According to ML-r²SCAN+rVV10, TcAl3O8 in P21 has a bulk modulus of 162 GPa.
At the ML-r²SCAN+rVV10 level, Rb3VSe3S in Pnma shows a bulk modulus of 18.8 GPa.
At the ML-DFT (r2SCAN) level, TlCo2PtO6 in Cmcm shows a bulk modulus of 65 GPa.
At the ML-r²SCAN+rVV10 level, Ra1 Se3 in P-42_1m shows a bulk modulus of 35.5 GPa.